Estimated by a model fitted to DFT

Q: What does ML-r²SCAN+rVV10 give for a film of Ba2Nb5O9(001) [P4/mmm] on CsPbF3(100) [Pm-3m] (remark: this method failed a lab check: work of separation)?
A: The work of separation is 1.2 J/m².

Task: estimate the ML-r²SCAN+rVV10 result for a film of Ir(110) [Fm-3m] on TaNi2(112) [I4/mmm].
Answer: work of separation 6.5 J/m²

Q: What does ML-r²SCAN+rVV10 give for a film of CaMg2Sb2(0001) [P-3m1] on ZrS2(0001) [P-3m1]?
A: The work of separation is 0.5 J/m².

Task: estimate the ML-r²SCAN+rVV10 result for a film of CrO2(110) [P42/mnm] on TiIr3(100) [Pm-3m].
Answer: work of separation 3.1 J/m²